{"formula": "Sc₃MnC₂", "sg": "Pc", "xc": "ML-r2SCAN", "atomization energy per atom [eV/atom]": 5.51}